Values estimated by a neural network for real and hypothetical materials (not calculations)

Hf$_{2}$GaN (space group No. 194)
functional: ML-DFT-r2SCAN
remark: without LO-TO splitting
maximum zone-center phonon frequency (no LO-TO splitting): 540 cm⁻¹